Surrogate-model predictions

2H-WSe2, Ni atom occupying a W site next to a F atom at an interstitial site
functional: ML-predicted HSE06
E_B (neutral): 0.17 eV

SiC (F-43m), W interstitial [0], 3C
functional: ML-predicted r2SCAN
hopping barrier for long-range diffusion: 2.03 eV

hexagonal La2O3, N on O's site next to interstitial Li
functional: estimated HSE06
remark: shallow levels aren't counted
location of ε(+3/+1) above the valence band edge: 1.8 eV

zinc-blende InP, N on P's site next to W on In's site
functional: ML-estimated HSE06
remark: shallow levels aren't counted
transition level above valence band (+2/+1): 0.46 eV

HfO2, interstitially diffusing Bi, q = +3, monoclinic
functional: surrogate r2SCAN
diffusion barrier: 2.36 eV

wurtzite ZnO (P63mc), S on O's site next to Se on O's site
functional: ML-estimated HSE06
remark: shallow levels aren't counted
ε(+1/0) above the valence band maximum: 0.59 eV

tetragonal SrTiO3, substitutional zinc on the titanium sublattice paired with a C_i interstitial
functional: ML-predicted HSE06
remark: shallow levels aren't counted
thermodynamic charge transition level (-2/-3) from the valence band: 3.23 eV

zinc-blende GaAs (F-43m), nearest-neighbour configuration of the Si_As substitutional defect and the Cu interstitial
functional: ML-estimated HSE06
pair binding energy at total charge 0: 0.55 eV

ZrSiO4 (I41/amd), nearest-neighbor pair of hafnium in place of one silicon atom and germanium in place of one zirconium atom
functional: surrogate HSE06
remark: shallow levels aren't counted
ε(+1/0) − E_V: 0.44 eV

cubic BN, single Si atom replacing N directly beside C on the B sublattice
functional: ML-HSE06
complex binding energy for total charge 0: 2.32 eV

wurtzite GaN (P63mc), substitutional F on the N sublattice paired with La substituting for Ga
functional: estimated HSE06
remark: shallow levels aren't counted
+2/0 thermodynamic level (from VBM): 2.5 eV

α-quartz SiO2, single Y atom replacing Si immediately neighbouring substitutional Al on the Si site
functional: surrogate HSE06
remark: shallow levels aren't counted
location of ε(-1/-2) above the valence band edge: 3.71 eV

GaP (F-43m), Hf(i) in charge state +1, zinc-blende
functional: surrogate r2SCAN
diffusion barrier: 1.74 eV

ZnTe (F-43m), complex of interstitial Fe and an extra, interstitial H atom
functional: ML-predicted HSE06
binding energy with pair and constituents neutral: 1.66 eV

wurtzite AlN, nearest-neighbor pair of Si replacing an Al atom and Ba on the Al site
functional: ML-HSE06
pair binding energy (Ba_Al(0) + Si_Al(+1) → Ba_Al–Si_Al(+1)): 0.51 eV

zinc-blende CdTe, Cd vacancy beside Al at a Cd site
functional: surrogate HSE06
remark: shallow levels aren't counted
(+1/-1) level measured from the valence band maximum: 0.33 eV